About these data: all values are estimated by a machine-learned model of the named method and are neither calculated nor measured. Some random noise has been added.

With exchange and correlation described by ML-estimated HSE06, the incremental binding energy (separate cluster and interstitial minus the combined complex, all neutral) for the vanadium interstitial bound to a vacancy with two S on neighbouring lattice sites in germanium (Ge) is 3.1 eV.
Our ML-estimated HSE06 estimate of the binding energy of the complex for neutral pair from neutral constituents (positive = bound) for the C–Pt complex (C_{i}–Pt_{Zr}) in monoclinic HfZrO4 (Pc, No. 7, ordered alloy) is about 3.5 eV.
At the ML-estimated HSE06 level, the association energy for neutral pair from neutral constituents (positive = bound) for a nearest-neighbor Hf_i–Pt_i pair in 3C-GaP is 1.7 eV.
We consider substitutional Be on the Si site neighboring substitutional Mg on the Ge site in zinc blende Si0.5Ge0.5 (modeled as an ordered alloy), for which the ML-estimated HSE06 complex binding energy for neutral defects (positive = bound) is about 1.1 eV.
The impurity-modified work of separation obtained with ML-estimated r2SCAN+rVV10 for the Pd (111)/TiN (110) junction incorporating 7.9e14 atoms/cm² of magnesium (remark: this method has passed no lab check, and failed one on pairs that react) is 3.56 J/m2.
Using ML-estimated HSE06, we find that the pairing energy for neutral pair from neutral constituents (energy released on pairing) for interstitial Ag next to interstitial S in diamond-cubic Ge (Fd-3m) is 0.79 eV.
At the ML-estimated r²SCAN level, the segregation energy for the carbon interstitial at the junction of Y2O3 and SiGe (001) (remark: an idealized interface; a learned potential made the glass) is about -1.99 eV.
The ML-estimated HSE06 data give the binding energy of the complex (neutral pair from neutral constituents, isolated defects minus complex) for a complex of a calcium-on-silicon substitution and a lanthanum-on-germanium substitution in zincblende SiGe (ordered alloy) as 2.2 eV.
System: Te replacing As paired with Sn replacing Ga in zinc-blende gallium arsenide (F-43m); functional: ML-estimated HSE06; binding energy (positive if they attract) (between neutral defects): -0.2 eV.
In this work, the segregation energy for indium occupying one Ge site at the boundary between Ge (111) and a film of VSn2 (remark: an idealized interface) at the ML-estimated r²SCAN level is -0.5 eV.
The table lists the ML-estimated HSE06 pairing energy (positive = bound) for neutral defects for Fe_Zn-Pt_i in B4 zinc(II) oxide as 1.29 eV.
The incremental binding energy (separate cluster and interstitial minus the combined complex, all neutral) obtained with ML-estimated HSE06 for the complex formed when a single oxygen interstitial joins the Te3V complex in Si-I is about 1.0 eV.
Note on WGe2 on Ge (111) with one iron atom in an interstitial position at the interface (remark: an idealized interface): energy of segregation (dopant at the optimal interface site minus dopant in the semiconductor) with ML-estimated r²SCAN is about -2.1 eV.
Evaluating the incremental binding energy (separate cluster and interstitial minus the combined complex, all neutral) for a vacancy decorated with four Sn on adjacent substitutional sites in α-Ge with carbon at an interstitial site attached with ML-estimated HSE06 gives 3.94 eV.
